Estimates, from a fitted model

Each compound, then its ML-estimated energy gap [eV]
Cu2TeS3: 1.32
GeTe0.6Se0.4: 0.60
BaLaGaS4: 3.28
erbium silver oxide ErAgO2: 3.57
potassium silver iodide K2AgI6: 1.43
VZn1.8Ca0.2BiO6: 2.53
calcium lanthanum copper selenide CaLaCuSe3: 2.04
Sr3TeBi2O9: 2.56